* Si(001)/WC interface, with Ca segregation: ML-r2SCAN meta-GGA interface energy 2.02 J/m^2
* GaSb(110)/Zr2Si interface: ML-r2SCAN meta-GGA interface energy 0.67 J/m^2
* TaV2 on ZnO(000-1): ML-r2SCAN meta-GGA interface energy -2.09 J/m^2
* H-terminated diamond(111)/CaSi interface: ML-r2SCAN meta-GGA interface energy -0.36 J/m^2